Machine-learning estimates, not calculations

[estimated r2SCAN+rVV10] Fm-3m Ag(111) on P4/mmm NbIr(110): work of separation = 3 J/m2
[estimated r2SCAN+rVV10] film of Ta6S (100) on Sr2B2O5 (101) (remark: this method failed a lab check: work of separation): work of separation = 1.2 J/m2
[estimated r2SCAN+rVV10] Pnma ZrPtGe(001) on Ccce AuSn4(010): work of separation = 2.2 J/m2
[estimated r2SCAN+rVV10] film of Si3Ge (110) [diamond structure (100)] on Ca3WO6 (010): work of separation = 1.6 J/m2
[estimated r2SCAN+rVV10] 6H SiC(0001)A on P4/mbm RbAlF4(100): work of separation = 1.1 J/m2
[estimated r2SCAN+rVV10] film of GeSe (100) on Te2O5 (100): work of separation = 1.3 J/m2
[estimated r2SCAN+rVV10] Fd-3m LaPt2(110) on Fm-3m K2Te(110) (remark: this method failed a lab check: work of separation): work of separation = 0.8 J/m2
[estimated r2SCAN+rVV10] film of NbC (100) on fcc Co (110): work of separation = 3 J/m2